Estimated by a model fitted to DFT

ML-HSE gives Sc on Si's site next to interstitial N in alpha-quartz SiO2 [P3221] (remark: shallow levels aren't counted) a transition level below conduction band (0/-1) of 3.77 eV.

surrogate HSE predicts that the Ba-N pair (Ba_{Si}–N_{i}) in beta-Si3N4 (remark: shallow levels aren't counted) has a transition level above valence band (-1/-2) of 3.45 eV.

surrogate HSE predicts that Sc diffusing interstitially in SiC [F-43m] (3C, 1+ charge state) has a migration barrier of 1.94 eV.

ML-estimated HSE predicts that N on O's site next to a vacancy of O in monoclinic HfO2 [P21/c] has a binding energy (positive if they attract) (Fermi level at mid-gap) of 0.85 eV.

ML-HSE predicts that Cl on N's site next to Sn on Ga's site in wurtzite GaN [P63mc] has a binding energy (positive if they attract) (Cl_N(0) + Sn_Ga(+1) → Cl_N–Sn_Ga(+1)) of 0.42 eV.

surrogate HSE gives P migration by the vacancy mechanism in Al2O3 [R-3c] (corundum, on Al's site, paired with a vacancy of Al, charge -1) a migration barrier of 2.73 eV.

estimated HSE predicts that Lu on Zn's site next to Na on Zn's site in zinc-blende ZnS [F-43m] has a binding energy (positive if they attract) (Lu_Zn(+1) + Na_Zn(-1) → Lu_Zn–Na_Zn(0)) of 0.46 eV.

ML-HSE predicts that the Hf-Be pair (Hf_{Zn}–Be_{i}) in B4 ZnO has a binding energy (positive if they attract) (Fermi level at the conduction band's bottom) of -0.81 eV.

ML-HSE gives the Zr-Cu pair (Zr_{Ce}–Cu_{i}) in ceria (CeO2) [Fm-3m] a binding energy (positive if they attract) (Zr_Ce(0) + Cu_i(+2) → Zr_Ce–Cu_i(+2)) of 0.63 eV.

ML-r²SCAN gives Ta diffusing interstitially in TiO2 [I41/amd] (anatase, 3+ charge state) a migration barrier of 1.7 eV.

surrogate HSE predicts that Se on Si's site next to interstitial Na in diamond cubic Si [Fd-3m] (remark: shallow levels aren't counted) has a transition level above valence band (+1/0) of 1.06 eV.

estimated HSE predicts that the Sb-Mn pair (Sb_{Ga}–Mn_{i}) in beta-Ga2O3 has a binding energy (positive if they attract) (Sb_Ga(+2) + Mn_i(+3) → Sb_Ga–Mn_i(+5)) of -1.97 eV.

ML-estimated HSE gives C migration by the vacancy mechanism in Y3Al5O12 [Ia-3d] (garnet, on O's site, paired with a vacancy of O, charge -2) a migration barrier of 3.63 eV.

ML-HSE predicts that the N-Sn pair (NO–SnY) in C-type Y2O3 (remark: shallow levels aren't counted) has a transition level above valence band (+4/+3) of 0.97 eV.

estimated HSE predicts that the Al-In pair (AlZr–InHf) in ordered Hf0.5Zr0.5O2 [Pc] (ordered mixed crystal) has a binding energy (positive if they attract) (Al_Zr(0) + In_Hf(0) → Al_Zr–In_Hf(0)) of 1.2 eV.

surrogate HSE gives a Ga-on-B substitution complexed with vanadium in an interstitial position in h-BN [P63/mmc] a binding energy (positive if they attract) (Fermi level at mid-gap) of 1.27 eV.

ML-HSE predicts that the vacancy-Fe pair (V_{O}–Fe_{i}) in c-In2O3 has a binding energy (positive if they attract) (v_O(+1) + Fe_i(+1) → v_O–Fe_i(+2)) of 0.5 eV.

ML-estimated HSE predicts that the Al-As pair (AlZn–AsZn) in InGaZnO4 [P2/m] (ordered mixed crystal) has a binding energy (positive if they attract) (Fermi level at the valence band's top) of -0.94 eV.

estimated r²SCAN gives P migration by the interstitial mechanism in CdTe [F-43m] (zinc-blende, charge +1) a migration barrier of 0.64 eV.

ML-estimated HSE gives Sn on Ge's site next to interstitial N in diamond-cubic Ge [Fd-3m] a binding energy (positive if they attract) (Sn_Ge(0) + N_i(-1) → Sn_Ge–N_i(-1)) of 0.08 eV.

ML-predicted HSE predicts that the B-Ca pair (BW–CaW) in 2H-WSe2 has a binding energy (positive if they attract) (B_W(-1) + Ca_W(-2) → B_W–Ca_W(-3)) of 0.21 eV.

ML-predicted HSE predicts that N on S's site next to interstitial F in 2H-MoS2 [P63/mmc] (remark: shallow levels aren't counted) has a transition level above valence band (-1/-2) of 0.71 eV.

ML-HSE gives the Mn-Be pair (Mn_{Hf}–Be_{i}) in hafnon (HfSiO4) a binding energy (positive if they attract) (Fermi level at the valence band's top) of -1.23 eV.

ML-predicted HSE predicts that the C-Ni pair (C_{i}–Ni_{i}) in rutile SnO2 has a binding energy (positive if they attract) (Fermi level at the valence band's top) of -3.56 eV.

estimated HSE gives the F-In pair (FAs–InGa) in zinc-blende GaAs [F-43m] a binding energy (positive if they attract) (F_As(+2) + In_Ga(0) → F_As–In_Ga(+2)) of 0.32 eV.

ML-estimated HSE gives the Sb-Ni pair (Sb_{Si}–Ni_{i}) in zinc-blende Si0.5Ge0.5 [F-43m] (ordered mixed crystal) a binding energy (positive if they attract) (Fermi level at mid-gap) of 0 eV.

ML-predicted HSE gives the S-F pair (S_{As}–F_{i}) in cubic AlAs a binding energy (positive if they attract) (between neutral defects) of 2.49 eV.

ML-predicted HSE predicts that the Be-Sr pair (BeAl–SrAl) in wurtzite AlN [P63mc] has a binding energy (positive if they attract) (Be_Al(-1) + Sr_Al(-1) → Be_Al–Sr_Al(-2)) of -0.2 eV.

ML-predicted HSE gives the Ag-Al pair (AgCa–AlCa) in α-CaF2 (remark: shallow levels aren't counted) a transition level above valence band (0/-1) of 8.61 eV.